Estimates, from a fitted model

Table. ML-estimated Debye temperature [K].
Hf3Re2Sn3 | 263
SrSn$_3$ | 196
Ba$_3$W$_4$Se$_{13}$ | 160
SbAg2 | 186
Nb7Fe6 | 402
PdGaNi$_2$ | 345
YbS$_2$As$_2$ | 240
MgGa2Sb | 218
MnP$_3$Au | 324
GdSiAu | 262
Nb0.3Co2.7 | 439
Si$_2$S | 408
Mg$_{0.07}$Sn$_{0.9}$O$_{0.1}$S$_{0.93}$ | 219
Nb$_{0.04}$Ta$_{0.96}$S$_2$ | 250
Ga24Si2B3Rh14 | 336
Ti0.9Ta0.1 | 299